Every entry in this file is a machine-learned estimate of what the listed functional would return, not a calculated or measured result. Some random noise has been added.

ML-r2SCAN dopant segregation energy (best interface site relative to the semiconductor interior, negative if the interface is preferred) for an extra Pt atom between lattice sites at the plane of contact between Nb3Au and SiGe(001) (remark: an idealized interface): about -2.6 eV.
Going by ML-r2SCAN, the segregation energy per dopant atom for B on a host lattice site in the interfacial region of Ag/SiGe(001) (remark: an idealized interface) should be about 0.3 eV.
Checked the ML-r2SCAN dopant segregation energy for Sb occupying one Si site at the junction of Na and Si(110) (remark: an idealized interface) and got -1.92 eV.
For an extra Co atom between lattice sites at the interface of SiGe(001) with an overlayer of Sc5Si3 (remark: an idealized interface), the best-site segregation energy (interface minus semiconductor interior) at the ML-r2SCAN level of theory is -1.89 eV.
The segregation energy (minimum dopant energy over interface sites minus its energy within the semiconductor) for the Na interstitial at an interface site in the amorphous ErLaO3/Si(001) stack (remark: an idealized interface; a learned potential made the glass), according to ML-r2SCAN, is -3.5 eV.
For the segregation energy (negative when the best interface site is more stable than a site inside the semiconductor) of CuS2 on Si(110) with substitutional As on the Si site at the interface (remark: an idealized interface), ML-r2SCAN yields about -0.79 eV.
If ML-r2SCAN is used for Be on a host lattice site at the buried interface of amorphous SnO2-covered Si(001) (remark: an idealized interface; a learned potential made the glass), the resulting segregation energy (final minus initial energy as the dopant leaves the semiconductor interior for the best interface site) is -1.3 eV.
For the bulk-to-interface segregation energy of Te occupying one Ge site at the buried interface of BaSi-covered Ge(111) (remark: an idealized interface), ML-r2SCAN yields -4.06 eV.
Based on ML-r2SCAN, the segregation energy (energy change on moving the dopant from inside the semiconductor to its most stable interface site) for Au at an interstitial site at the Si(110) face beneath a layer of Cu (remark: an idealized interface) is estimated at about -2.16 eV.
Entry for Zn substituting for Si at the buried interface of HfIr3-covered SiGe(110) (remark: an idealized interface): ML-r2SCAN dopant segregation energy = -0.70 eV.
